Compound & Theory & Remark & Young's modulus [GPa] \\
\hline
amorphous Fe81Ni16P3 & ML-r²SCAN & a learned potential made the glass; the modulus is about 15% above a fully relaxed glass's & 144 \\
melt-quenched amorphous Al0.59Hf0.36Ba0.05O1.655 & ML-r2SCAN+rVV10 & a learned potential made the glass & 140 \\
amorphous Si57B31Ti12 oxide & ML-r2SCAN+rVV10 & a learned potential made the glass & 48.5 \\
amorphous Al51Si28Nb21 oxide & ML-r2SCAN+rVV10 & a learned potential made the glass & 97 \\